# Surrogate-model predictions (not calculations)

According to ML-r2SCAN+rVV10 on a learned potential's paths, F migration by the vacancy mechanism in LaPrF6 (P321) (charge: 1, path: the easiest) has a migration barrier of 0.24 eV.

At the ML-HSE06 level, C16H14Cl2N4OZn (P1) shows an estimated band gap of 3.77 eV.

At the ML-r2SCAN+U+rVV10 and HSE06 level, Cr2F12Mg (P-1) shows a static permittivity of 5.43.

According to ML-r2SCAN+rVV10, amorphous silicon bismuth gallium oxide (Si0.6Bi0.35Ga0.05O1.8) (remark: a learned potential made the glass) has a density of 4.88 g/cm³.

At the ML-r²SCAN level, Cd3Rh on amorphous SiO2 (remark: a learned potential made the glass; this method failed a lab check) shows an effective work function of 3.75 eV.

According to ML-r²SCAN, B2Bi2Fe2O9 (Pbam) has an estimated band gap of 1.72 eV.

According to ML-r2SCAN+rVV10 with HSE06 band edges, I-43d Th3P4 (100)/C2/c Ta2O5 (100) has a valence offset (film less substrate) of 3.99 eV.

At the ML-DD-RSH-CAM level, a C substitutional on S (CS) in keutschite (AgAsCu2S4) (remark: further charges may be stable) shows a transition level above valence band (0/-1) of 0.93 eV.

According to ML-r2SCAN+rVV10, ZrSe2 monolayer in contact with TaC (100) has a unrelaxed work of separation of 1.03 J/m².

At the ML-r2SCAN with hybrid band edges level, Ti0.6La0.4Se1.31N0.33/4H-SiC (remark: a learned potential made the glass; this method failed a lab check) shows an electron barrier of -0.09 eV.

At the ML-r²SCAN level, Al3Ga2Ti3 (Pmmm) shows an energy of formation of -0.49 eV per atom.

According to ML-r²SCAN, CaGd2O6Zr (R3) has a mean electron mass of 5.1 electron masses.

According to ML-r2SCAN+rVV10 with HSE06 band edges, monolayer GaSe on Sn(101) (remark: this method failed a lab check) has an electron barrier of 0.83 eV.

According to ML-r²SCAN, the Co–Mn antisite pair in CoMnN2 (R-3m) (charge: 0) has an energy to exchange two nearby atoms of 0.31 eV.

At the ML-HSE06 + SOC level, the GaAs/In0.3125Al0.6875As0.125P0.875 heterojunction, (001) orientation, at the in-plane lattice constant of In0.1875Al0.8125As (remark: this method failed a lab check) shows a hole barrier from the first layer into the second of 0.71 eV.

According to ML-r2SCAN with HSE06 band edges, a Tm substitutional on Ca (TmCa) in Al2As4Ca3 (C2/c) (remark: further charges may be stable; 4f levels left out) has a transition level above valence band (+1/0) of 1.60 eV.